Task: estimate the ML-r²SCAN result for a-Ta41Na39Si20 (at.%) (remark: a learned potential made the glass; the modulus is about 15% above a fully relaxed glass's).
Answer: Young's modulus of elasticity 43.4 GPa